Neural-network predictions for materials that may not exist (not calculations)

According to ML-DFT-r2SCAN, Ca2SnZn3Al4 (P-4m2) has a plasma frequency of 4.7 eV.
According to ML-DFT-r2SCAN, W2Ir3Pt3 (Pm) has a plasma frequency of 3.6 eV.
At the ML-DFT-r2SCAN level, Mg3InBi4 (P4/mmm) shows a plasma frequency of 6.4 eV.
At the ML-DFT-r2SCAN level, W14VMo (Cmmm, orthorhombic) shows a plasma frequency of 6.7 eV.